Surrogate-model predictions for real and hypothetical materials (not calculations).

We ran ML-r²SCAN on amorphous (TeO2)0.675(La2O3)0.325 (remark: a learned potential made the glass) and found that its formation energy per atom is -2.38 eV per atom.

When the Cu (001)–MoB (110) (α-MoB structure) interface is calculated with ML-r2SCAN+rVV10 (remark: this method failed a lab check), the work of separation W_sep is 3.42 J/m2.